Crystal & Theory & Remark & Result \\
\hline
glassy Al–Mg–Si–O (19.3 at.% Al, 16.4 at.% Mg, 6.3 at.% Si and 58 at.% O) & ML-hybrid DFT (HSE06) & a learned potential made the glass & estimated gap with tail states 5.0 eV \\
glassy Si–La–Ti–O–N (24.2 at.% Si, 12.9 at.% La, 2 at.% Ti, 39.6 at.% O and 21.3 at.% N) & ML-hybrid DFT (HSE06) & a learned potential made the glass & estimated gap with tail states 3.8 eV \\
amorphous Sb63Ga37 & ML-hybrid DFT (HSE06) & a learned potential made the glass & estimated band gap excluding tail states 1.4 eV \\
glassy SiAsTeS (atomic ratio Si:As:Te:S = 18:22:29:31) & ML-hybrid DFT (HSE06) & a learned potential made the glass & estimated band gap excluding tail states 2.1 eV \\
glassy GeAsTeS (atomic ratio Ge:As:Te:S = 6:14:11:69) & ML-hybrid DFT (HSE06) & a learned potential made the glass & estimated band gap excluding tail states 2.4 eV \\
amorphous Mg58Si25La17 oxynitride with 37% N & ML-hybrid DFT (HSE06) & a learned potential made the glass & estimated gap with tail states 3.5 eV \\
amorphous Si62S38 oxynitride with 33% N & ML-DFT (r2SCAN) & a learned potential made the glass & estimated gap with tail states 3.1 eV \\
amorphous Ge16S51Te33 & ML-r2SCAN+D3 & a learned potential made the glass & estimated band gap excluding tail states 1.4 eV \\
glassy YGeS (atomic ratio Y:Ge:S = 9:52:39) & ML-r2SCAN+D3 & a learned potential made the glass & estimated band gap excluding tail states 1.6 eV \\
glassy GaSiTeS (atomic ratio Ga:Si:Te:S = 14:8:59:19) & ML-r2SCAN+D3 & a learned potential made the glass & estimated band gap excluding tail states 1.1 eV \\
glassy Si–Mg–Ti–O (27.2 at.% Si, 6 at.% Mg, 2.1 at.% Ti and 64.7 at.% O) & ML-hybrid DFT (HSE06) & a learned potential made the glass & estimated gap with tail states 4.6 eV \\
glassy GeAsSbTeSe (atomic ratio Ge:As:Sb:Te:Se = 16:39:6:32:7) & ML-r2SCAN+D3 & a learned potential made the glass & estimated band gap excluding tail states 1.1 eV \\
glassy Ge–Mg–O (31.7 at.% Ge, 2.4 at.% Mg and 65.9 at.% O) & ML-DFT (r2SCAN) & a learned potential made the glass & estimated gap with tail states 3.6 eV \\
amorphous Si70Y23Ta7 oxide & ML-DFT (r2SCAN) & a learned potential made the glass & estimated gap with tail states 4.4 eV \\
glassy Ta–Sc–La–Si–O (9.8 at.% Ta, 9.8 at.% Sc, 9.4 at.% La, 5.9 at.% Si and 65.1 at.% O) & ML-hybrid DFT (HSE06) & a learned potential made the glass & estimated gap with tail states 5.2 eV \\
amorphous Si83Ta17 oxide & ML-DFT (r2SCAN) & a learned potential made the glass & estimated gap with tail states 4.4 eV \\
amorphous Al54Si42Ta4 oxide & ML-hybrid DFT (HSE06) & a learned potential made the glass & estimated gap with tail states 5.5 eV \\
glassy GaSbTeSe (atomic ratio Ga:Sb:Te:Se = 18:29:5:48) & ML-hybrid DFT (HSE06) & a learned potential made the glass & estimated band gap excluding tail states 1.8 eV \\
glassy GeSiSbTeSe (atomic ratio Ge:Si:Sb:Te:Se = 45:5:5:8:37) & ML-hybrid DFT (HSE06) & a learned potential made the glass & estimated band gap excluding tail states 1.6 eV \\
glassy Si–Mg–O–N (24.1 at.% Si, 17.4 at.% Mg, 44.5 at.% O and 14 at.% N) & ML-hybrid DFT (HSE06) & a learned potential made the glass & estimated gap with tail states 4.4 eV \\
glassy SiTeSe (atomic ratio Si:Te:Se = 59:14:27) & ML-r2SCAN+D3 & a learned potential made the glass & estimated band gap excluding tail states 1.6 eV \\
glassy GaGeS (atomic ratio Ga:Ge:S = 5:28:67) & ML-r2SCAN+D3 & a learned potential made the glass & estimated band gap excluding tail states 2.3 eV \\
glassy Si–Sr–O–N (32.9 at.% Si, 4.1 at.% Sr, 49.1 at.% O and 13.9 at.% N) & ML-hybrid DFT (HSE06) & a learned potential made the glass & estimated gap with tail states 4.6 eV \\
glassy GaAsSeS (atomic ratio Ga:As:Se:S = 14:8:56:22) & ML-r2SCAN+D3 & a learned potential made the glass & estimated band gap excluding tail states 1.4 eV \\
glassy GaAsTeS (atomic ratio Ga:As:Te:S = 8:11:75:6) & ML-r2SCAN+D3 & a learned potential made the glass & estimated band gap excluding tail states 0.9 eV \\
amorphous Si73Ta27 oxynitride with 14% N & ML-DFT (r2SCAN) & a learned potential made the glass & estimated gap with tail states 2.8 eV \\
amorphous Si71Ta16Y13 oxide & ML-hybrid DFT (HSE06) & a learned potential made the glass & estimated gap with tail states 5.3 eV \\
glassy Si–La–Mg–O (20.4 at.% Si, 11.1 at.% La, 5.6 at.% Mg and 63 at.% O) & ML-DFT (r2SCAN) & a learned potential made the glass & estimated gap with tail states 4.5 eV \\
glassy Si–La–Sc–O–N (29 at.% Si, 3.5 at.% La, 2.8 at.% Sc, 58.8 at.% O and 5.8 at.% N) & ML-hybrid DFT (HSE06) & a learned potential made the glass & estimated gap with tail states 5.0 eV \\
amorphous Ge70Pt16Ta14 oxide & ML-DFT (r2SCAN) & a learned potential made the glass & estimated gap with tail states 3.4 eV \\
glassy Al–Ge–O (27.3 at.% Al, 10.6 at.% Ge and 62.1 at.% O) & ML-hybrid DFT (HSE06) & a learned potential made the glass & estimated gap with tail states 4.9 eV \\
glassy Si–Al–Ti–O–N (29.2 at.% Si, 6.7 at.% Al, 1.5 at.% Ti, 45.1 at.% O and 17.5 at.% N) & ML-DFT (r2SCAN) & a learned potential made the glass & estimated gap with tail states 2.5 eV \\